## GaSb/In0.1875Al0.8125As0.4375P0.5625 on InAs0.5P0.5(001)
ML-HSE06 + spin-orbit coupling results
remark: this method failed a lab check
conduction band step from GaSb to In0.1875Al0.8125As0.4375P0.5625: -0.36 eV

## amorphous As–Te (28 at.% As and 72 at.% Te)
ML-r2SCAN+rVV10 results
remark: a learned potential made the glass
density: 5.51 g cm⁻³